Neural-network predictions for known or invented materials (not first-principles results).

Q: What does ML-r2SCAN give for orthorhombic Er2Mg5Ga2Pt4 (Pnma, orthorhombic)?
A: The elastic stiffness C33 is 134 GPa.

Task: estimate the ML-r2SCAN result for hexagonal Zr3Ir2AuAl3 (P-62m, hexagonal).
Answer: daylight transmission at 10 nm thickness 18.2 %